Predictions of a model fitted to DFT (not calculations)

Ca3Ti–a-SiO2 interface by ML-DFT (r2SCAN) (remark: a learned potential made the glass; this method failed a lab check) => EWF 3.01 eV
crystalline Zr3HfN4 on amorphous SiO2 by ML-DFT (r2SCAN) (remark: a learned potential made the glass; this method failed a lab check) => EWF 3.53 eV